A fitted model's guesses for known or invented materials (not simulated directly).

Y2Ag3Ca (space group Pm-3n) was studied in ML-r²SCAN, where its L* (CIELAB colour) equals 71.

Within ML-r²SCAN, RhNi7AlSc5Y3 (space group P1) is found to have a L* (CIELAB colour) of 77.

InZnUHf4GeN6 (space group R3m) was studied in ML-r²SCAN, where its L* (CIELAB colour) equals 71.

Ga4Pt3Ca2Ge (space group Pmma) was studied in ML-r²SCAN, where its L* (CIELAB colour) equals 84.